Within ML-r²SCAN+rVV10, the (100) surface of Bi2CdMgO4BrI (Pm) is found to have a surface energy of 0.4 J/m².
the Pb1 Rb6 Se4(10-10) surface (P6_3mc) was studied in ML-r²SCAN+rVV10, where its surface energy equals 0.3 J/m².